{"formula": "Co1 Si2 Ta2", "sg": "C2/m", "case": "(201) face", "xc": "ML-r2SCAN", "electron work function [eV]": 4.46}